Estimated by a model fitted to DFT

At the ML-predicted DFT-r2SCAN level, diffusion of O-site As via O vacancies in rhombohedral LiO3Ta (charge state -1) shows a migration barrier of 3.5 eV.
At the ML-DFT-HSE06 level, N interstitial migration in α-quartz GeO2 (charge state -3) shows a migration barrier of 1.65 eV.
According to ML-estimated DFT-r2SCAN, Be migration by the interstitial mechanism in CdTe [F-43m] (zinc-blende, charge +2) has a migration barrier of 0.66 eV.
According to ML-DFT-r2SCAN, diffusion of N-site W via N vacancies in WC-type NTa has a migration barrier of 4.93 eV.
According to ML-predicted DFT-HSE06, As migration by the interstitial mechanism in La2O3 [P-3m1] (hexagonal, charge +1) has a migration barrier of 0.84 eV.
According to ML-predicted DFT-r2SCAN, P interstitial migration in gallium nitride GaN (charge state +1) has a migration barrier of 1.19 eV.
According to estimated DFT-r2SCAN, Cr migration by the interstitial mechanism in Cu2O [Pn-3m] (cuprite, charge +3) has a migration barrier of 0.76 eV.
At the ML-estimated DFT-r2SCAN level, Be migration by the interstitial mechanism in AlN [P63mc] (wurtzite, charge 0) shows a migration barrier of 1.4 eV.